Lu$_2$CoAl$_4$Sn$_2$ (P2$_1$3, no. 198) by ML-r²SCAN => predicted energy gap 0.00 eV